ML-HSE06 with spin–orbit coupling gives In0.3125Ga0.6875As0.75Sb0.25/In0.125Al0.25Ga0.625As0.0625P0.0625Sb0.875 on InP(001) (remark: this method failed a lab check) a valence band step from In0.125Al0.25Ga0.625As0.0625P0.0625Sb0.875 to In0.3125Ga0.6875As0.75Sb0.25 of -0.40 eV.

ML-r2SCAN and HSE06 predicts that V2Bi3O3F11 in Pmn21 has a total (electronic + ionic) dielectric constant of 21.2.

ML-r2SCAN+rVV10 predicts that the (131) surface of CrTc2O8 in C2/m has a vacuum work function of 5.91 eV.

ML-r2SCAN+rVV10 gives Li2Y2Cu2Te4Se in P-1 a bulk modulus B of 43.8 GPa.

ML-r2SCAN with hybrid band edges gives 4H-SiC covered by a-B0.6Hf0.4O1.7 (remark: a learned potential made the glass; this method failed a lab check) a conduction band offset (barrier for electrons) of 1.82 eV.

ML-r²SCAN gives the (110) surface of Al3Zn3O in Fd-3m a specific surface energy of 0.84 J/m².

ML-r²SCAN gives amorphous Hf39Zr29Mg22Fe10 oxide (remark: a learned potential made the glass) a total dielectric constant (electronic + ionic) of 19.1.

ML-r²SCAN gives a (041)-oriented TiMg6 surface in Cmcm a vacuum work function of 3.68 eV.

ML-r²SCAN predicts that the Zn3Cu/a-ZrO2 interface (remark: a learned potential made the glass) has an unrelaxed interfacial separation energy per unit area of 0.85 J/m².

ML-r2SCAN with HSE06 band edges predicts that a hafnium interstitial (Hf_i) in HfZn2O4 in Pnma (in the growth limit that most favours this defect) (remark: further charges may be stable) has an E_form (EF at midgap) of 1.41 eV.

ML-r²SCAN gives WB6O12 in R-3 (temperature: 300) an isotopically pure average lattice thermal conductivity at 300 K (r2SCAN, BTE) of 2.21 W/m·K.

an ML model of a dielectric-dependent hybrid with spin–orbit coupling predicts that AgSb0.25Ta0.75O3/Pb0.5Sr0.5ZrO3, strained to KTaTe3 (001) (remark: this method failed a lab check) has a conduction band step from AgTa0.75Sb0.25O3 to Sr0.5Pb0.5ZrO3 of 1.37 eV.